Learned estimates of DFT results for known or invented materials (not calculations)

Q: What does ML-r²SCAN shifted to the HSE06 gap give for KCuPaS3 (Cmcm)?
A: The birefringence at long wavelengths is 0.27.

Q: What does ML-r²SCAN+rVV10 shifted to the HSE06 gap give for C10H16MnO9Te (P1)?
A: The birefringence at long wavelengths is 0.14.